{"formula": "zircon-type TaBO4", "xc": "ML-HSE06 hybrid DFT", "estimated VBM–CBM gap [eV]": 5.3}
{"formula": "CoSbP", "sg": "Pbca", "xc": "ML-HSE06 hybrid DFT", "estimated VBM–CBM gap [eV]": 0.7}
{"formula": "InGaSbTeSe", "sg": "P21/c", "xc": "ML-HSE06 hybrid DFT", "estimated VBM–CBM gap [eV]": 1.2}
{"formula": "K3InBr4 (potassium indium bromide)", "sg": "I4/mmm", "xc": "ML-HSE06 hybrid DFT", "estimated VBM–CBM gap [eV]": 3.1}
{"formula": "Li3Ni(PO4)2", "sg": "I4/mmm", "xc": "ML-HSE06 hybrid DFT", "estimated VBM–CBM gap [eV]": 0.7}
{"formula": "Ca2MnHfO6", "sg": "P21/c", "xc": "ML-HSE06 hybrid DFT", "estimated VBM–CBM gap [eV]": 3.7}
{"formula": "Cs4GeC3", "sg": "Cm", "xc": "ML-HSE06 hybrid DFT", "estimated VBM–CBM gap [eV]": 1.7}
{"formula": "K2Sc2Mn2As2S9", "sg": "P-1", "xc": "ML-HSE06 hybrid DFT", "estimated VBM–CBM gap [eV]": 2.4}
{"formula": "RaLa2Pt2Pb3O12", "sg": "I-4m2", "xc": "ML-HSE06 hybrid DFT", "estimated VBM–CBM gap [eV]": 0.5}
{"formula": "K2Co4O7", "sg": "P-31m", "xc": "ML-HSE06 hybrid DFT", "estimated VBM–CBM gap [eV]": 4.0}
{"formula": "Ba2Sc2Se5", "sg": "Pnna", "xc": "ML-evGW0", "estimated VBM–CBM gap [eV]": 2.9}
{"formula": "Ba2CeAg5Bi3B9S24", "sg": "P3", "xc": "ML-HSE06 hybrid DFT", "estimated VBM–CBM gap [eV]": 2.4}
{"formula": "cubic ZnZrF6", "xc": "ML-HSE06 hybrid DFT", "estimated VBM–CBM gap [eV]": 8.5}
{"formula": "CaTi2Te5 (calcium titanium telluride)", "sg": "Cmcm", "xc": "ML-HSE06 hybrid DFT", "estimated VBM–CBM gap [eV]": 0.0}
{"formula": "C13H10Br2O3S", "sg": "P-1", "xc": "ML-HSE06 hybrid DFT", "estimated VBM–CBM gap [eV]": 4.2}
{"formula": "Tl3CdSn4O14 (thallium cadmium tin oxide)", "sg": "R-3m", "xc": "ML-HSE06 hybrid DFT", "estimated VBM–CBM gap [eV]": 0.0}
{"formula": "Ba2AlHgS5", "sg": "Cmc21", "xc": "ML-HSE06 hybrid DFT", "estimated VBM–CBM gap [eV]": 0.0}
{"formula": "Tl2SnCeS4", "sg": "P2/m", "xc": "ML-HSE06 hybrid DFT", "estimated VBM–CBM gap [eV]": 0.0}
{"formula": "LuSb3Te6", "sg": "R-3m", "xc": "ML-evGW0", "estimated VBM–CBM gap [eV]": 1.0}
{"formula": "LiVGeO4", "sg": "Pnma", "xc": "ML-HSE06 hybrid DFT", "estimated VBM–CBM gap [eV]": 3.0}
{"formula": "CsRaLaMoO6", "sg": "F-43m", "xc": "ML-HSE06 hybrid DFT", "estimated VBM–CBM gap [eV]": 3.3}
{"formula": "C14H15FAs2O2S", "sg": "P-1", "xc": "ML-HSE06 hybrid DFT", "estimated VBM–CBM gap [eV]": 3.9}
{"formula": "Ca8ZnB6N12", "sg": "Fd-3m", "xc": "ML-HSE06 hybrid DFT", "estimated VBM–CBM gap [eV]": 3.3}
{"formula": "CdWN2 (cadmium tungsten nitride)", "sg": "P6_3/mmc", "xc": "ML-HSE06 hybrid DFT", "estimated VBM–CBM gap [eV]": 0.0}
{"formula": "Li4ScHf2N5", "sg": "P21/m", "xc": "ML-HSE06 hybrid DFT", "estimated VBM–CBM gap [eV]": 2.3}
{"formula": "La2Si2O7", "sg": "P21/c", "xc": "ML-HSE06 hybrid DFT", "estimated VBM–CBM gap [eV]": 6.9}
{"formula": "Ti(Gd10H8Br2)(Gd2O4)", "sg": "C2", "xc": "ML-HSE06 hybrid DFT", "estimated VBM–CBM gap [eV]": 0.0}
{"formula": "Rb6P4PdPt", "sg": "C2", "xc": "ML-HSE06 hybrid DFT", "estimated VBM–CBM gap [eV]": 0.9}
{"formula": "Ta4H6N4O7", "sg": "P-1", "xc": "ML-HSE06 hybrid DFT", "estimated VBM–CBM gap [eV]": 3.7}
{"formula": "Nd8O9S3", "sg": "C2/m", "xc": "ML-HSE06 hybrid DFT", "remark": "4f levels left out", "estimated VBM–CBM gap [eV]": 3.9}
{"formula": "Pb4Nb3VO12 (lead niobium vanadium oxide)", "sg": "Im-3m", "xc": "ML-HSE06 hybrid DFT", "estimated VBM–CBM gap [eV]": 1.3}
{"formula": "Tl2SnTeAsS5", "sg": "Pnma", "xc": "ML-HSE06 hybrid DFT", "estimated VBM–CBM gap [eV]": 0.5}